Estimates for ideal, clean interfaces

According to ML-predicted r2SCAN+rVV10, rhombohedral Bi4Se3 (0001)/marcasite-type NiSb2 (110) has a W_sep of 0.92 J/m².
According to ML-predicted r2SCAN+rVV10, P63/mmc InGaO3(11-20) on Cmcm Sr3Sn2O7(100) has a W_sep of 1.95 J/m².
According to ML-predicted r2SCAN+rVV10, Im-3m Cr(110) on I-42d SiO2(001) (remark: this method failed a lab check: work of separation) has a W_sep of 2.61 J/m².
At the ML-predicted r2SCAN+rVV10 level, rhombohedral NaBiO3 (0001)/hexagonal BeO (0001)A shows a W_sep of 1.47 J/m².